Surrogate-model predictions

estimated HSE06 predicts that the Bi_C-Ge_C pair in C (Fd-3m) (remark: shallow levels aren't counted) has a location of ε(+2/+1) above the valence band edge of 0.14 eV.

ML-predicted HSE06 predicts that a nearest-neighbor pair of an iron interstitial and a phosphorus atom occupying a nitrogen site in wurtzite GaN has a charge-neutral pair binding energy of 0.23 eV.

ML-predicted HSE06 gives one Y atom in place of a host W atom as a nearest neighbour of the K_i defect in 2H-WS2 (P63/mmc) a complex binding energy with E_F at the conduction band's bottom of 0.95 eV.

surrogate HSE06 predicts that interstitial Si beside a C atom at an interstitial site in silicon has a complex binding energy, C_i(0) + Si_i(+1) → C_i–Si_i(+1) of 3.22 eV.

ML-estimated HSE06 gives a complex of hafnium on the oxygen site and interstitial nitrogen in monoclinic HfO2 (P21/c) (remark: shallow levels aren't counted) a transition level above valence band (+7/+5) of 0.89 eV.

ML-HSE06 gives the Be_Ga-F_i complex in crystalline InGaZnO4, with Ga and Zn ordered in rows a defect-pair binding energy for Be_Ga(0) + F_i(+1) → Be_Ga–F_i(+1) of 1.24 eV.

ML-HSE06 gives the Na_Si-Sn_Si complex in α-quartz SiO2 (remark: shallow levels aren't counted) a E(0/-1) − E_VBM of 1.84 eV.

surrogate r2SCAN predicts that interstitial C in charge state -2 in Ga2O3 (C2/m) (β-phase) has a migration barrier of 1.52 eV.

ML-HSE06 gives the Al monovacancy adjacent to S on the O sublattice in theta-Al2O3 (C2/m) (remark: shallow levels aren't counted) a transition level above valence band (+4/+3) of 0.69 eV.

estimated r2SCAN gives migration of interstitial titanium in Cu2O (Pn-3m) (cuprite, charge +2) a rate-limiting migration barrier of 0.89 eV.

estimated HSE06 predicts that the Be_B-Zn_B complex in zinc-blende BN has a Fermi-level-dependent binding energy at the conduction band's bottom of -1.02 eV.

surrogate HSE06 gives the C_N-Al_i pair in wurtzite AlN (P63mc) a neutral-state association energy of 4.99 eV.

ML-predicted HSE06 gives the Na_Zn-Re_Zn pair in zinc-blende ZnS a complex binding energy with E_F at the conduction band's bottom of -0.28 eV.

ML-predicted HSE06 predicts that a single Si atom replacing As with Al at a site normally held by Ga as its nearest neighbour in zinc-blende GaAs (F-43m) has a pair binding energy for a Fermi level at the conduction band's bottom of -0.1 eV.

ML-HSE06 gives substitutional S on the O sublattice beside Al replacing a Zr atom in HfZrO4 (Pc) (an ordered alloy) a E_B (neutral) of 1.93 eV.

ML-estimated HSE06 predicts that Ti substituting for Al with the N-on-As substitution as its nearest neighbour in zinc-blende AlAs has a binding energy (positive if they attract) (N_As(0) + Ti_Al(+1) → N_As–Ti_Al(+1)) of 0.12 eV.

ML-estimated HSE06 gives the first-neighbour pair formed by the Al-on-Ge substitution and Ca substituting for Ge in quartz-type GeO2 an energy released by the reaction Al_Ge(-1) + Ca_Ge(-1) → Al_Ge–Ca_Ge(-2) of 0 eV.

estimated HSE06 predicts that an interstitial Cl atom next to substitutional Sr on the Sn site in rutile SnO2 (P42/mnm) has a pair binding energy at total charge +3 of 0.76 eV.

ML-estimated HSE06 predicts that a complex of Ga replacing a Sr atom and a F_i interstitial in tetragonal SrTiO3 (I4/mcm) (remark: shallow levels aren't counted) has a thermodynamic 0/-2 level above the valence band of 3.2 eV.

ML-predicted HSE06 predicts that the +1 state of interstitially diffusing P in ZnTe (F-43m) (zinc-blende) has a migration enthalpy of 0.62 eV.

ML-HSE06 predicts that an empty Si lattice site with Mg substituting for Ge as its nearest neighbour in zinc-blende SiGe (an ordered alloy) has an association energy for Mg_Ge(0) + v_Si(0) → Mg_Ge–v_Si(0) of 1.91 eV.

surrogate HSE06 predicts that mobile interstitial Co in the 0 charge state in SiC (P63mc) (4H) has a hopping barrier for long-range diffusion of 1.52 eV.

ML-HSE06 gives a single Cl interstitial as a nearest neighbour of a vacancy on the Mo sublattice in bulk 2H-MoS2 (remark: shallow levels aren't counted) a thermodynamic 0/-1 level above the valence band of 0.42 eV.

ML-HSE06 gives N on the O sublattice in the first coordination shell of Nb at a site normally held by In in bixbyite In2O3 a pair binding energy (N_O(+1) + Nb_In(+2) → N_O–Nb_In(+3)) of -0.15 eV.

ML-r2SCAN predicts that vacancy-assisted Cl on O sites (with V_O) with charge +1 in bixbyite Sc2O3 has a long-range migration barrier of 3 eV.

surrogate r2SCAN predicts that sulfur hopping via vacancies in ZrSiO4 (I41/amd) (zircon-type, on O's site, paired with a vacancy of O, charge 0) has an activation energy for migration of 4.03 eV.

ML-HSE06 predicts that a complex of the H_i defect and one P atom in place of a host Mg atom at nearest-neighbour separation in rock-salt MgO has a binding energy (positive if they attract) (Fermi level at the valence band's top) of -0.57 eV.

ML-estimated HSE06 gives a nearest-neighbor pair of interstitial oxygen and substitutional calcium on the zirconium sublattice in monoclinic ZrO2 (remark: shallow levels aren't counted) a ε(+1/0) referenced to the valence band edge of 0.84 eV.

ML-HSE06 gives P on Ge's site next to interstitial C in diamond-cubic Ge a binding energy associated with P_Ge(+1) + C_i(-1) + e⁻ → P_Ge–C_i(-1) of 1 eV.

ML-predicted HSE06 gives a complex of an Al_Ca substitution and a H atom at an interstitial site in fluorite CaF2 a fixed-charge binding energy (q = 0) of 1.97 eV.

ML-r2SCAN gives Ti migration by the interstitial mechanism in Y2O3 (Ia-3) (bixbyite, charge 0) a migration barrier of 1.48 eV.

ML-HSE06 gives a single W atom replacing Ti immediately neighbouring the Ga_O substitutional defect in anatase TiO2 (remark: shallow levels aren't counted) a ε(+1/0) above the valence band maximum of 3.35 eV.